| formula | symmetry | theory | remark | result |
|---|---|---|---|---|
| orthorhombic Co1 Ir1 Ni2 | Pmn2₁ | ML-r2SCAN meta-GGA | - | shear elastic modulus 100 GPa |
| trigonal Al1 F1 S1 | P3m1 | ML-PBEsol+U | - | ε_inf 3.54 |
| Lu11Dy5O24 | C2 | ML-r2SCAN meta-GGA | - | ε_inf 3.83 |
| In₀.₁₆Ge₀.₄₆Te₀.₃₈ glass | - | ML-r2SCAN+rVV10 | a learned potential made the glass | energy of formation -0.01 eV per atom |
| (101) tetragonal La1 Na1 O1 Se1 surface | P4/nmm | ML-r2SCAN meta-GGA | - | surface formation energy 0.65 J/m^2 |
| TaO2F | Pnna | ML-r2SCAN meta-GGA | - | m_h 2.39 m_e |
| rhombohedral H2 O4 Sr2 | R-3m | ML-r2SCAN meta-GGA | - | estimated E_g 3.21 eV |
| tetragonal La4 Mn1 Ni6 Pd1 Y4 | P-4m2 | ML-r2SCAN meta-GGA | - | estimated E_g 0.00 eV |